Machine-learning estimates, not calculations

[estimated r2SCAN+rVV10] hexagonal ruthenium(0001)/cubic YbHg(110) interface: W_sep = 3.06 J/m²
[estimated r2SCAN+rVV10] fcc platinum(100)/tetragonal dimolybdenum boride (211) interface: W_sep = 5.15 J/m²
[estimated r2SCAN+rVV10] hexagonal Pd2Ge(11-21)/rhombohedral lithium cobalt oxide (0001) interface (remark: this method failed a lab check: work of separation): W_sep = 1.02 J/m²
[estimated r2SCAN+rVV10] hexagonal hafnium(10-11)/tetragonal copper indium diselenide (103) interface (remark: this method failed a lab check: work of separation): W_sep = 2.75 J/m²
[estimated r2SCAN+rVV10] cubic iridium(100)/tetragonal InGaSb2(100) [zincblende (110)] interface (remark: this method failed a lab check: work of separation): W_sep = 3.28 J/m²
[estimated r2SCAN+rVV10] orthorhombic Ba2PdF6(100)/cubic HfPdSn(100) interface: W_sep = 1.98 J/m²
[estimated r2SCAN+rVV10] monoclinic tantalum diarsenide (20-1)/trigonal CaCd2Sb2(10-11) interface (remark: this method failed a lab check: work of separation): W_sep = 0.83 J/m²
[estimated r2SCAN+rVV10] cubic calcium(111)/hexagonal tungsten mononitride (10-10) interface: W_sep = 2.37 J/m²